formula	space group	theory	result
HfLaCa₂SbO₈	Pm	ML-r²SCAN	electronic part of the relative permittivity (εel) 4.01
CrNa₂K₂SbF₁₂	Fm-3m	ML-HSE	electronic part of the relative permittivity (εel) 1.90
BiOSe	I4/mmm	ML-r2SCAN and r2SCAN+rVV10	electronic part of the relative permittivity (εel) 10.9
Pr2Fe4Se5O5	P2	ML-HSE	electronic part of the relative permittivity (εel) 8.9
Ge(SO₄)₂ (germanium(IV) sulfate)	C2/c	ML-r²SCAN	electronic part of the relative permittivity at the r²SCAN level 2.49
Ga₂Ca₂Se₅	Ima2	ML-HSE	electronic part of the relative permittivity (εel) 6.21
AlMgLiSi₃As₆	R-3m	ML-r²SCAN	electronic part of the relative permittivity (εel) 11.2
Sr₅ZnO₆	C2/m	ML-HSE	electronic part of the relative permittivity (εel) 3.53
Nb₂Ti₂LaK₃O₁₂	Pn-3	ML-HSE	electronic part of the relative permittivity (εel) 5.19
RaBaOTe	P6₃mc	ML-r²SCAN	electronic part of the relative permittivity at the r²SCAN level 4.80
InScNaKO₄	R3m	ML-HSE	electronic part of the relative permittivity (εel) 3.41
Y₂HgO₄	Pnma	ML-HSE06, on the structure from r2SCAN+U	electronic part of the relative permittivity (εel) 3.96